Learned estimates of DFT results for real and hypothetical materials (not simulated directly).

Q: What does ML-r²SCAN+rVV10 give for Ta0.4Hf0.27Zr0.24Y0.09O2.16 glass (remark: a learned potential made the glass)?
A: The mass density is 7.58 g/cm³.

Q: What does ML-r²SCAN+U give for PbFe2(VO4)2(OH)2 (space group C2/m) (remark: without LO-TO splitting)?
A: The highest-frequency Γ mode without LO–TO splitting is 3434 cm⁻¹.

Q: What does ML-hybrid DFT (HSE06) give for monoclinic La3LiTe2 (space group C2/m)?
A: The predicted bandgap is 0.00 eV.

Q: What does ML-DFT (r2SCAN) give for B0.41Al0.37Ge0.22O1.61 glass (remark: a learned potential made the glass)?
A: The zero-frequency dielectric constant is 5.90.